Estimates for ideal, clean interfaces

Calculations on P-3m1 BaMg<sub>2</sub>As<sub>2</sub>(0001) grown on P-3m1 magnesium antimonide (0001) with ML-estimated r2SCAN+rVV10 yield a work of separation of 1.51 J/m².
Calculations on TiAl(101) on SrSnO3(001) (orthorhombic perovskite structure) with ML-estimated r2SCAN+rVV10 (remark: this method failed a lab check: a work of adhesion's change between two substrates) yield a work of separation of 3.38 J/m².
Calculations on Fddd titanium digermanide (010) grown on Pnma gadolinium aluminate (110) with ML-estimated r2SCAN+rVV10 (remark: this method failed a lab check: work of separation) yield a work of separation of 1.39 J/m².
With ML-estimated r2SCAN+rVV10, we obtain for Fm-3m iridium(111) grown on Fm-3m cobalt disilicide (111) a work of separation of 4.54 J/m².
With ML-estimated r2SCAN+rVV10, we obtain for R32 trinickel diselenide (01-12) grown on Fm-3m scandium dodecaboride (110) a work of separation of 1.59 J/m².
With ML-estimated r2SCAN+rVV10, we obtain for P6/mmm ThNi2(0001) on R-3c Al2O3(11-23) (remark: this method failed a lab check: work of separation) a work of separation of 1.85 J/m².
Calculations on I4/mcm dihafnium silicide (001) grown on F-43m YNiSb(100) with ML-estimated r2SCAN+rVV10 (remark: this method failed a lab check: work of separation) yield a work of separation of 2.89 J/m².
With ML-estimated r2SCAN+rVV10, we obtain for the potassium(110)–diniobium carbide (0001) interface (remark: this method has passed no lab check, and failed one on pairs that react) a work of separation of 0.97 J/m².
Calculations on P6<sub>3</sub>/mmc Ti<sub>2</sub>InN(0001) grown on C2/m niobium diantimonide (10-1) with ML-estimated r2SCAN+rVV10 yield a work of separation of 2.76 J/m².
With ML-estimated r2SCAN+rVV10, we obtain for Ni(111) on B-ended ScB2(11−21) (aluminium diboride structure) (remark: this method has passed no lab check, and failed one on pairs that react) a work of separation of 4.97 J/m².
With ML-estimated r2SCAN+rVV10, we obtain for P63/mmc Tm(10-11) on Fm-3m YSb(100) a work of separation of 1.76 J/m².
With ML-estimated r2SCAN+rVV10, we obtain for Zr(0001) on SiC(11−20) (4H structure) (remark: this method failed its lab check) a work of separation of 4.15 J/m².
Calculations on Pm-3m YPt<sub>3</sub>(110) grown on P6<sub>3</sub>/mmc manganese antimonide (10-10) with ML-estimated r2SCAN+rVV10 yield a work of separation of 3.27 J/m².
With ML-estimated r2SCAN+rVV10, we obtain for P6<sub>4</sub>22 tantalum disilicide (0001) grown on I4/mmm Ca<sub>4</sub>As<sub>2</sub>O(101) (remark: this method failed a lab check: work of separation) a work of separation of 1.62 J/m².
With ML-estimated r2SCAN+rVV10, we obtain for Pm-3m HfIr<sub>3</sub>(110) grown on Fd-3m YPt<sub>2</sub>(110) a work of separation of 4.79 J/m².
With ML-estimated r2SCAN+rVV10, we obtain for R-3m Ti<sub>5</sub>Al<sub>2</sub>C<sub>3</sub>(0001) grown on Pnma yttrium orthoaluminate (110) (remark: this method failed a lab check: work of separation) a work of separation of 2.46 J/m².
With ML-estimated r2SCAN+rVV10, we obtain for P6<sub>3</sub>/mmc Ti<sub>2</sub>GaN(0001) grown on Fm-3m cesium tellurium bromide (111) (remark: this method failed a lab check: work of separation) a work of separation of 1.77 J/m².
With ML-estimated r2SCAN+rVV10, we obtain for Pnma TiB(101) on I4/mmm Ba2ZrO4(001) (remark: this method failed a lab check: work of separation) a work of separation of 1.52 J/m².
Calculations on Pm-3m TbHg(111) grown on R-3c gallium oxide (0001) with ML-estimated r2SCAN+rVV10 (remark: this method failed a lab check: work of separation) yield a work of separation of 3.36 J/m².
Calculations on R3m NiS(11-20) on Amm2 BaTiO3(010) with ML-estimated r2SCAN+rVV10 (remark: this method failed a lab check: work of separation) yield a work of separation of 0.57 J/m².
Calculations on Pm-3m PrB6(111) on I4/mmm WSi2(110) with ML-estimated r2SCAN+rVV10 yield a work of separation of 2.41 J/m².
Calculations on Fm-3m terbium arsenide (100) grown on Pm-3m LuPd(100) with ML-estimated r2SCAN+rVV10 yield a work of separation of 2.05 J/m².
Calculations on P6<sub>3</sub>/mmc lanthanum(0001) grown on R-3c ferric oxide (0001) with ML-estimated r2SCAN+rVV10 (remark: this method failed a lab check: work of separation) yield a work of separation of 3.06 J/m².
Calculations on Fd-3m LiZn(110) grown on Imma magnesium heptaboride (011) with ML-estimated r2SCAN+rVV10 (remark: this method failed a lab check: work of separation) yield a work of separation of 2.64 J/m².